Estimated by a model fitted to DFT

Q: What does surrogate HSE06 give for a single Y atom replacing Sn and the Mg_Sn substitutional defect on neighbouring sites in rutile SnO2?
A: The reaction energy gain for Mg_Sn(+1) + Y_Sn(0) → Mg_Sn–Y_Sn(+1) is 1.39 eV.

Task: estimate the surrogate HSE06 result for Nb on Al's site next to Sc on Al's site in α-Al2O3 (R-3c).
Answer: binding energy (positive if they attract) (Fermi level at mid-gap) 0.2 eV

Q: What does ML-r2SCAN give for the +6 state of Se on interstitial sites in YF3 (orthorhombic)?
A: The diffusion barrier is 2.5 eV.

Q: What does estimated r2SCAN give for Y on Ni moving with a neighbouring V_Ni in fluorite-type NiSi2?
A: The migration enthalpy is 3.56 eV.

Q: What does surrogate HSE06 give for a complex of one C atom in place of a host Si atom and substitutional Sn on the Si site at nearest-neighbour separation in beta-Si3N4 (P63/m)?
A: The complex binding energy, C_Si(+1) + Sn_Si(0) → C_Si–Sn_Si(+1) is 0.6 eV.

Task: estimate the ML-HSE06 result for F at a site normally held by O in the first coordination shell of Mo on the Ge sublattice in rutile GeO2 (remark: shallow levels aren't counted).
Answer: transition level for +2/+1 relative to the VBM 2.37 eV

Task: estimate the estimated HSE06 result for a vacancy of Zr next to interstitial Na in HfZrO4 (Pc) (an ordered alloy).
Answer: fixed-charge binding energy for v_Zr(-4) + Na_i(+1) → v_Zr–Na_i(-3) 2.71 eV

Q: What does ML-predicted HSE06 give for phosphorus in place of one silicon atom next to a cobalt atom at an interstitial site in Si2N2O (Cmc21)?
A: The fixed-charge binding energy for P_Si(+1) + Co_i(+1) → P_Si–Co_i(+2) is -0.83 eV.

Task: estimate the estimated HSE06 result for the +4 state of mobile interstitial Zr in zinc-blende BAs.
Answer: long-range migration barrier 2.88 eV

Q: What does estimated HSE06 give for a single Te atom replacing O with one Hf atom in place of a host La atom as its nearest neighbour in hexagonal La2O3 (P-3m1) (remark: shallow levels aren't counted)?
A: The position of the +5/+3 level above the VBM is 1.09 eV.

Task: estimate the ML-predicted HSE06 result for one Cu atom in an interstitial position and the Ca-on-Be substitution on neighbouring sites in wurtzite BeO (P63mc) (remark: shallow levels aren't counted).
Answer: transition level below conduction band (+2/+1) 6.67 eV

Q: What does estimated HSE06 give for the C_Ti-Hf_Sr pair in tetragonal SrTiO3?
A: The binding energy (positive if they attract) (Fermi level at the host's own trapped hole's level) is 0.25 eV.

Task: estimate the ML-predicted HSE06 result for a single Nb atom replacing Ga and Na substituting for Ga side by side in β-Ga2O3 (remark: shallow levels aren't counted).
Answer: transition level above valence band (+2/+1) 0.45 eV

Q: What does surrogate HSE06 give for the Ta_Hf-W_Hf pair in monoclinic HfO2?
A: The binding energy (attraction positive) for Ta_Hf(+1) + W_Hf(+2) → Ta_Hf–W_Hf(+3) is -0.27 eV.

Q: What does surrogate HSE06 give for fluorine replacing a carbon atom next to zirconium on the silicon site in 4H-SiC?
A: The binding energy associated with F_C(+3) + Zr_Si(0) → F_C–Zr_Si(+3) is 1.01 eV.

Q: What does estimated HSE06 give for Na on Si's site next to interstitial Be in zircon, ZrSiO4?
A: The neutral-state association energy is 8.85 eV.